Values estimated by a neural network for real and hypothetical materials:

SbMgS2 [I-42d] | ML-HSE06, on the structure from HSEsol | HSE06 electronic dielectric constant 6.95
Rb$_{4}$LiNp$_{3}$O$_{12}$ (rubidium lithium neptunium oxide) [#229] | ML-r²SCAN | estimated energy band gap 0.88 eV
Cu$_{18}$H$_{13}$Br$_{2}$NO$_{3}$ [#2] | ML-r2SCAN+rVV10 | estimated energy band gap 0.48 eV
Pd$_{2}$AlO$_{6}$ (palladium aluminum oxide) [#136] | ML-r²SCAN | formation energy per atom -1.17 eV per atom
triiron aluminide (110) (Fm$\bar{3}$m)/Ba$_{3}$P$_{2}$O$_{8}$(0001) (R$\bar{3}$m) Schottky contact | ML-r2SCAN+rVV10 with HSE06 band edges (remark: this method failed a lab check) | n-type Schottky barrier 3.82 eV
AlCu$_{2}$AgAs$_{2}$P$_{4}$ [#14] | ML-r²SCAN | low-frequency dielectric constant 17.0
interface of AlGaAs (Al fraction 0.4375) with In$_{0.3125}$Al$_{0.5625}$Ga$_{0.125}$P, (001) orientation, at the in-plane lattice constant of GaAs | ML-HSE06 with spin–orbit coupling (remark: this method failed a lab check) | conduction band offset of In$_{0.3125}$Al$_{0.5625}$Ga$_{0.125}$P with respect to Al$_{0.4375}$Ga$_{0.5625}$As -0.34 eV
AgMg$_{2}$FeTe$_{4}$ (silver magnesium iron telluride) [#121], (1 0 1) face | ML-r2SCAN+rVV10 | surface energy γ 0.49 J m-2
RbInGaSb$_{2}$ (rubidium indium gallium antimonide) [#186], (10$\bar{1}$0) face | ML-r²SCAN | vacuum work function 3.18 eV
Ta$_{3}$Ni$_{6}$Bi$_{3}$S$_{13}$ (tantalum nickel bismuth sulfide) [#38] | ML-PBEsol | estimated energy band gap 0.00 eV
rubidium hexafluoroniobate (11$\bar{2}$3) surface [#148] | ML-r²SCAN | surface energy γ 0.14 J m-2
amorphous tellurium aluminum titanium oxide (Te$_{0.86}$Al$_{0.08}$Ti$_{0.06}$O$_{1.96}$) | ML-r2SCAN+rVV10 (remark: a learned potential made the glass) | tensile modulus 48.1 GPa
amorphous Zr58Ga36Zn6 oxide | ML-r2SCAN+rVV10 (remark: a learned potential made the glass) | energy of formation ΔE$_{f}$ -3.03 eV per atom
C$_{13}$H$_{19}$NO$_{5}$ [#4] | ML-r2SCAN+rVV10 | electron effective mass m* 8.8 mₑ
LuMg(110) (Pm$\bar{3}$m) on a lutetium oxide (110) (Ia$\bar{3}$) substrate | ML-r2SCAN+rVV10 (remark: this method failed a lab check) | separation work 1.86 J m-2
Sc$_{2}$Sb/Ga$_{2}$AsP(001) metal-semiconductor junction | ML-r²SCAN | interface energy -0.65 J m-2